According to ML-r2SCAN, Ti₂Mn₂GaC₃ (P6₃/mmc) has an E_f of -0.5 eV per atom.
According to ML-r2SCAN, Mg₅HfPt₆ (0 6 1) (Cmmm) has a surface energy σ of 1.5 J/m².
At the ML-r²SCAN+rVV10 level, Fe (110) on top of HfGeO₄ (001) (remark: this method failed a lab check) shows a work of separation W_sep of 1.8 J/m².
At the ML-HSE06+SOC level, the interface of AlSb with In₀.₃₇₅Al₀.₆₂₅As₀.₄₃₇₅Sb₀.₅₆₂₅ grown on ZnS₀.₂₅Te₀.₇₅(110) (remark: this method failed a lab check) shows a conduction band step from AlSb to In₀.₃₇₅Al₀.₆₂₅As₀.₄₃₇₅Sb₀.₅₆₂₅ of 0.0 eV.
At the ML-r²SCAN+rVV10 level, amorphous Hf38Ta35Al27 oxide (remark: a learned potential made the glass) shows an energy of formation ΔEf of -3.3 eV per atom.
According to ML-r2SCAN, CaPt₂SnSi (P4/nmm) has an E_f of -0.9 eV per atom.
At the ML-r2SCAN level, a single Na ↔ P site swap in trisodium phosphate (Na₃PO₄) (R3) (charge: 0) shows a defect formation energy E_form of a closely spaced antisite pair of 5.1 eV.
At the ML-r2SCAN level, ordered Ba₄.₅Sr₁.₅CaAu₆ (P4/mmm) shows a bare plasma frequency ωpl of 4.0 eV.
At the ML-r2SCAN level, the (11-20) surface of Zr4PbC3 (P63/mmc) shows a surface energy σ of 2.0 J/m².
At the ML-r2SCAN level, Mg4Au5In (P2) shows a bare plasma frequency ωpl of 6.8 eV.
At the ML model of a learned potential level, amorphous Sb93Y3Sc4 oxynitride with 21% N shows a specific mass of 5.1 g/cm³.
At the ML-r2SCAN level, Zr₃Pd (C2/m) shows a bulk modulus B0 of 110 GPa.